Machine-learning estimates for real and hypothetical materials

Formula & Theory & Remark & Formation energy [eV/atom] \\
\hline
a-Si0.54Ge0.34Sr0.12O1.88 & ML-r2SCAN+rVV10 & a learned potential made the glass & -2.6 \\
amorphous Ge38Sb23Te39 & ML-r2SCAN+rVV10 & a learned potential made the glass & 0.1 \\
a-Si0.72B0.2Al0.08O1.86 & ML-r2SCAN+rVV10 & a learned potential made the glass & -2.9 \\
amorphous Ti81Bi13Si6 oxide & ML-r2SCAN+rVV10 & a learned potential made the glass & -3.1 \\
amorphous N72Ni17Co11 & ML-r2SCAN meta-GGA & a learned potential made the glass & 0.1 \\
a-Ta0.58Ga0.37Si0.05O2.105 & ML-r2SCAN+rVV10 & a learned potential made the glass & -2.7 \\
a-C0.68Si0.21N0.11 (2.290 g/cm3) & ML-r2SCAN+rVV10 & a learned potential made the glass & 0.3 \\
amorphous Si83Hf12Nb5 oxide & ML-r2SCAN+rVV10 & a learned potential made the glass & -3.0 \\
a-In0.07Sb0.28Se0.65 & ML-r2SCAN+rVV10 & a learned potential made the glass & -0.2 \\
a-Ge0.1Si0.56Te0.34 & ML-r2SCAN+rVV10 & a learned potential made the glass & 0.1 \\
a-Si0.15Sb0.15Te0.7 & ML-r2SCAN+rVV10 & a learned potential made the glass & 0.0 \\
a-Mg0.52Hf0.31Al0.17O1.395 & ML-r2SCAN+rVV10 & a learned potential made the glass & -3.3 \\
a-SiBOxNy (Si:B = 97:3, O:N = 70:30) & ML-r2SCAN+rVV10 & a learned potential made the glass & -2.3 \\
amorphous Zn59Al22Ga19 oxide & ML-r2SCAN+rVV10 & a learned potential made the glass & -2.1 \\
Mo0.47Ta0.2Si0.33 metallic glass & ML-r2SCAN meta-GGA & a learned potential made the glass & -0.2 \\
a-Ca0.71Ta0.18Bi0.11O1.325 & ML-r2SCAN+rVV10 & a learned potential made the glass & -3.0 \\
amorphous Ta51Ti28Ba21 oxynitride with 34% N & ML-r2SCAN+rVV10 & a learned potential made the glass & -2.6 \\
a-Pb0.79Sn0.21O1.21 & ML-r2SCAN+rVV10 & a learned potential made the glass & -1.4 \\
a-SiYOxNy (Si:Y = 70:30, O:N = 68:32) & ML-r2SCAN+rVV10 & a learned potential made the glass & -2.6 \\
a-Zn0.46Si0.25Ge0.19W0.1O1.64 & ML-r2SCAN+rVV10 & a learned potential made the glass & -2.1 \\
a-Sc0.31Te0.59Se0.1 & ML-r2SCAN+rVV10 & a learned potential made the glass & -0.8 \\
amorphous Hf19Te81 & ML-r2SCAN+rVV10 & a learned potential made the glass & -0.3 \\
a-Ga0.67Y0.28La0.05O1.5 & ML-r2SCAN+rVV10 & a learned potential made the glass & -2.6 \\
a-Si0.81N0.19 (2.589 g/cm3) & ML-r2SCAN+rVV10 & a learned potential made the glass & -0.1 \\
a-SiAlZrOxNy (Si:Al:Zr = 64:30:6, O:N = 61:39) & ML-r2SCAN+rVV10 & a learned potential made the glass & -2.3 \\
amorphous B78H22 at 2.391 g/cm³ & ML-r2SCAN+rVV10 & a learned potential made the glass & 0.2 \\
amorphous Zr55Y18Au18Cu9 & ML-r2SCAN meta-GGA & a learned potential made the glass & -0.2 \\
amorphous C70Si12H14N4 at 2.744 g/cm³ & ML-r2SCAN+rVV10 & a learned potential made the glass & 0.4 \\
amorphous Zr54Al33Ta13 oxide & ML-r2SCAN+rVV10 & a learned potential made the glass & -3.4 \\
a-Ca0.55La0.34Mg0.11O1.17 & ML-r2SCAN+rVV10 & a learned potential made the glass & -3.2 \\
a-Ba0.43Si0.38Al0.19O1.475 & ML-r2SCAN+rVV10 & a learned potential made the glass & -3.2 \\
a-Ta0.65Zr0.35O2.325 & ML-r2SCAN+rVV10 & a learned potential made the glass & -3.2 \\